Estimates for ideal, clean interfaces

Task: estimate the ML-predicted r²SCAN+rVV10 result for Na(110) on HfO2(110) (polar orthorhombic hafnia type) (remark: this method failed a lab check: a work of adhesion's change between two substrates).
Answer: work of separation 0.86 J/m^2

Task: estimate the ML-predicted r²SCAN+rVV10 result for a film of tetragonal Nb4O5(101) on cubic NbC(100).
Answer: work of separation 1.81 J/m^2

Task: estimate the ML-predicted r²SCAN+rVV10 result for a film of hexagonal ThNi2(0001) on orthorhombic NaAlF4(010) (remark: this method failed a lab check: work of separation).
Answer: work of separation 0.35 J/m^2

Task: estimate the ML-predicted r²SCAN+rVV10 result for Mg(0001) on ruthenium diboride-type RuB2(210) (remark: this method has passed no lab check, and failed one on pairs that react).
Answer: work of separation 2.52 J/m^2

Task: estimate the ML-predicted r²SCAN+rVV10 result for a film of cubic YbIn(100) on W(100) (Im-3m).
Answer: work of separation 3.48 J/m^2

Q: What does ML-predicted r²SCAN+rVV10 give for R32 Ni3Se2(10-11) on Cmc21 Sr2Nb2O7(010) (remark: this method failed a lab check: work of separation)?
A: The work of separation is 0.44 J/m^2.

Task: estimate the ML-predicted r²SCAN+rVV10 result for a film of tetragonal RuO2(100) on cubic CdTe(111)A (remark: this method failed a lab check: work of separation).
Answer: work of separation 0.92 J/m^2

Task: estimate the ML-predicted r²SCAN+rVV10 result for a film of cubic NdSb(100) on cubic NiMnSb(110).
Answer: work of separation 1.36 J/m^2